1. Y2BiWO8 (Cmmm): ML-DFT (r2SCAN) hyperbolic spectral bandwidth Δ(ħω) 1.124 eV
2. Ag2In3IrY3 (P-62m): ML-DFT (r2SCAN) hyperbolic spectral bandwidth Δ(ħω) 0.000 eV
3. CaGa26Hf6LaPt3 (P63/mmc): ML-DFT (r2SCAN) hyperbolic spectral bandwidth Δ(ħω) 0.000 eV
4. AuBa2Zn (R-3m): ML-DFT (r2SCAN) hyperbolic spectral bandwidth Δ(ħω) 0.000 eV
5. BaPV (P1): ML-r2SCAN+rVV10 hyperbolic spectral bandwidth Δ(ħω) 0.000 eV
6. Bi4In2Sb2Sr (C2/m): ML-r2SCAN+rVV10 hyperbolic spectral bandwidth Δ(ħω) 0.000 eV
7. B2Ba3LiO9 (P63/mmc): ML-DFT (r2SCAN) hyperbolic spectral bandwidth Δ(ħω) 0.065 eV
8. B8Pt2Ti5 (P-3m1): ML-DFT (r2SCAN) hyperbolic spectral bandwidth Δ(ħω) 0.000 eV